Machine-learning estimates (not calculations)

[ML-r2SCAN] rhombohedral Mg3Y2O6 in R3m, No. 160: static dielectric constant = 14.4
[ML-r²SCAN+rVV10] glassy Si34.8W2.6O32.5N30 (remark: a learned potential made the glass): density = 3.18 g/cm³
[an ML model of the study of a defect (r²SCAN+rVV10, against HSE06's band edges)] hexagonal GaS (gallium monosulfide) in P6_3/mmc, No. 194, interstitial hydrogen (remark: further charges may be stable): defect's formation energy in mid-gap, under the growth that favours it = 1.92 eV
[ML-r²SCAN+rVV10] monoclinic C12H16ClNO2Ir in P2_1, No. 4: electron effective mass = 15.1 m_e